# Learned estimates of DFT results for possibly hypothetical materials (not calculations)

Task: estimate the ML-r2SCAN+rVV10 shifted to the HSE06 gap result for Al1 H11 N8 O4 (space group P-1, #2).
Answer: birefringence at 589 nm 0.222